SnAg2SrF8 [P-1] / ML-r²SCAN / electronic permittivity 2.51
C34H22N4O8 [P-1] / ML-r2SCAN and r2SCAN+rVV10 / electronic permittivity 3.32
HgNpO4 [Immm] / ML-HSE06 / electronic permittivity 4.62
Mg2Ti2Tl6Te3Cl20 [P21/c] / ML-HSE06 / electronic permittivity 4.29
Be6Li6Na2Ge3O16 [Pmm2] / ML-r²SCAN / electronic permittivity by r2SCAN 2.81
Sn4Cu3Sr2O9 [P2_1/c] / ML-r²SCAN / electronic permittivity by r2SCAN 6.04
ScInGeO5 [C2/c] / ML-HSE06 / electronic permittivity 3.58
Cr2Li12SeS3O12 [P2_12_12_1] / ML-r²SCAN / electronic permittivity by r2SCAN 3.24
Rb3La2B3O9 [Amm2] / ML-HSE06 / electronic permittivity 2.88
TiZn2GeO6 [R3] / ML-r2SCANh / electronic permittivity 4.63
CsBe2(BO3)F2 [R32] / ML-r²SCAN / electronic permittivity 2.24
Sn2Al4ZrBa2Se14 [P-1] / ML-r²SCAN / electronic permittivity by r2SCAN 6.35
Rb4KReO6 [C2/m] / ML-HSE06 / electronic permittivity 3.18
BiFeO3 [Cm] / ML-r2SCAN+U and HSE06 / electronic permittivity 5.81
GdSb3O9 [C222_1] / ML-r²SCAN / electronic permittivity by r2SCAN 3.95
PbLa6HfO12 [C2/c] / ML-r²SCAN / electronic permittivity 4.45